Q: What does ML-r2SCAN+rVV10 with HSE06 band edges give for a film of YCu5 (10-10) (P6/mmm) on zinc metagermanate (0001) (R-3) (remark: this method failed a lab check)?
A: The electron barrier is 0.1 eV.

Q: What does ML-r2SCAN+rVV10 give for the (1 0 0) surface plane of Sb2SiS6 (P2/c)?
A: The surface energy is 0.2 J/m2.

Q: What does ML-r2SCAN+rVV10 give for the interface between Pt3Sn (111) and Al-terminated lithium aluminate (101) (remark: this method failed a lab check)?
A: The work of separation is 1.5 J/m².

Q: What does ML-r2SCAN meta-GGA give for YRh2 (Fd-3m)?
A: The resistivity at 300 K is 27 μΩ cm.

Task: estimate the ML-r2SCAN meta-GGA result for CoZn2In (P21).
Answer: formation energy 0.0 eV/atom

Q: What does ML-r2SCAN+rVV10 give for the interface between Cu3Au (111) and lithium phosphate (110) (remark: this method failed a lab check)?
A: The work of separation is 0.5 J/m².

Task: estimate the ML-r2SCAN meta-GGA result for CsMg4Al8P3S12 (I-4).
Answer: shear modulus 24 GPa

Task: estimate the ML-r2SCAN+rVV10 result for Mo39Al35H26 glass (ρ = 2.802 g/cm³) (remark: a learned potential made the glass).
Answer: Young's modulus 221 GPa

Q: What does ML-r2SCAN meta-GGA give for (Ge,Sc)Ox-inserted amorphous SiO2/HfO2 at a cation dose of 10.9×10¹⁴ cm⁻² (50% Ge, 50% Sc) (remark: a learned potential made the glass; this method failed a lab check; the HfO2 is largely crystalline)?
A: The threshold shift is -0.09 V.

Task: estimate the ML-r2SCAN meta-GGA result for TiCoIrGa (P42/mmc).
Answer: plasma frequency 3.5 eV

Q: What does an ML model of a dielectric-dependent hybrid + spin-orbit coupling give for the interface of SrSn0.25Zr0.75O3 with YLuO3, (001) orientation, at the in-plane lattice constant of KTaO3 (remark: this method failed a lab check)?
A: The hole barrier from the first layer into the second is -1.0 eV.

Task: estimate the ML-r2SCAN meta-GGA result for a pair of Ag_Ir and Ir_Ag antisite defects in Mg2IrAg (Fm-3m) (charge: 0).
Answer: energy to exchange two nearby atoms 0.0 eV

Q: What does ML-HSE06 hybrid DFT give for Rb6Lu2Ag3RhBr18 (I4/m)?
A: The electronic permittivity is 3.6.

Task: estimate the ML-r2SCAN+rVV10 with HSE06 band edges result for P63/mmc MnSb(10-11) on P-62m SrAs(10-10) (remark: this method failed a lab check).
Answer: electron barrier 0.0 eV

Q: What does ML-r2SCAN+rVV10 with HSE06 band edges give for a V(Ce) center in Li3CeSb2 (P-3m1) (growth conditions most conducive to defect formation) (remark: further charges may be stable)?
A: The formation energy with Fermi level in mid gap is 1.4 eV.

Q: What does ML-r2SCAN meta-GGA give for the (01-12) surface plane of PdAuGe2 (P-3m1)?
A: The adsorption energy of CO by r2SCAN is -0.5 eV.